These calculated values have been blurred a little, so none is exact

Within approximate DFT-HSE06, arsenic-site silicon paired with boron-site silicon in c-BAs is found to have a binding energy (isolated defects minus complex) for Fermi energy at the conduction band edge of 0.45 eV.